Estimates, from a fitted model

Columns: ML-estimated formation enthalpy per atom [eV/atom]; ML-estimated bulk modulus B [GPa]
CdCl6Cs4 = -2.08 14
AgSb2Se3Cl = -0.36 27
ZrN0.5488O0.0112 = -1.51 170
Nb3Ni = -0.11 200
Zn3P = -0.16 60
Cs3FeC6N6 = -0.23 27
NbAl1.35Cu0.65 = -0.43 160
Zr4Zn2N = -0.83 140
Rb2Sm3Br11 = -2.19 15
CsRhS2 = -0.88 50
Cs4Tc2WCl18 = -1.45 12
ClGe (space group P213) = -0.64 10
PdPbF4 = -1.99 65
Nd5Sb3 = -1.13 62
Rb0.75Ce0.25Te1.95 = -0.93 21
CrGa2 = -0.12 90
Sr3Zr2O7 = -3.56 140
Li2CoS2 = -1.09 46
Rb3FeF6 = -2.89 36
Na2H2SeO5 = -1.38 29
Y2Mn2S5 = -1.76 62
SnIN = -0.07 35
Gd3Pd = -0.49 48
cobalt monocarbide = 0.11 270